ML-r2SCAN+rVV10 gives amorphous Zn60Ge23Mo17 oxide (remark: a learned potential made the glass) an E-modulus of 72 GPa.
ML-r2SCAN+rVV10 predicts that amorphous Mn80N20 at 2.935 g/cm³ (remark: a learned potential made the glass) has an E-modulus of 212 GPa.